Values estimated by a neural network for known or invented materials.

At the ML-r2SCAN level, the (101) facet of Sr2Sc2O5 in No. 12 (from the bulk band edges) shows an IP of 4.81 eV. At the ML-r2SCAN+rVV10 level, the (010) facet of NaCdBSe3 in No. 9 (from the bulk band edges) shows an IP of 5.63 eV. According to ML-r2SCAN+U, the (112) facet of SrVF6 in No. 62 (from the bulk band edges) has an IP of 7.30 eV. According to ML-r2SCAN, the (110) facet of AlCu2O4 in No. 15 (from the bulk band edges) has an IP of 6.65 eV. According to ML-r2SCAN+rVV10, the (001) facet of AuCl in No. 138 (from the bulk band edges) has an IP of 5.79 eV. At the ML-HSE06 level, the (01-2) facet of MgSc2Zr4O12 in No. 2 (from the bulk band edges) shows an IP of 7.84 eV. At the ML-r2SCAN+rVV10 level, the (001) surface of Ba3Na2La2SnSe9 in I222 (from the bulk band edges) shows an IP of 4.43 eV. According to ML-HSE06, the (011) facet of Ti(TeO3)2 in No. 14 (from the bulk band edges) has an IP of 8.01 eV.